Machine-learning estimates, not calculations

At the ML-predicted DFT-HSE06 level, the Sn-Ti pair (Sn_{Ti}–Ti_{i}) in tetragonal SrTiO3 in I4/mcm (remark: shallow levels aren't counted) shows a charge-state transition level (+3/+2) referenced to the VBM of 3.11 eV.

At the ML-predicted DFT-HSE06 level, C on N's site next to interstitial N in wurtzite GaN in P63mc (remark: shallow levels aren't counted) shows a charge-state transition level (+3/+2) referenced to the VBM of 0.4 eV.

According to ML-estimated DFT-HSE06, Te on O's site next to a vacancy of Mg in MgO in Fm-3m (remark: shallow levels aren't counted) has a charge-state transition level (0/−1) referenced to the VBM of 2.62 eV.

According to ML-estimated DFT-HSE06, a vacancy of O next to interstitial Cu in anatase TiO2 in I41/amd (remark: shallow levels aren't counted) has a charge-state transition level (+3/+1) referenced to the VBM of 3.61 eV.

According to estimated DFT-HSE06, the P-Si pair (P_{Hf}–Si_{O}) in ferroelectric orthorhombic HfO2 (remark: shallow levels aren't counted) has a charge-state transition level (+5/+3) referenced to the VBM of 2.58 eV.

At the surrogate DFT-HSE06 level, Ti on Ga's site next to interstitial Ga in β-Ga2O3 in C2/m (remark: shallow levels aren't counted) shows a charge-state transition level (+4/+3) referenced to the VBM of 2.2 eV.

According to ML-DFT-HSE06, the Ni-Te pair (Ni_{Ca}–Te_{F}) in fluorite CaF2 (remark: shallow levels aren't counted) has a charge-state transition level (+5/+3) referenced to the VBM of 0.82 eV.

According to surrogate DFT-HSE06, the Nb-Ni pair (Nb_{Zr}–Ni_{i}) in monoclinic ZrO2 in P21/c (remark: shallow levels aren't counted) has a charge-state transition level (+1/0) referenced to the VBM of 3.73 eV.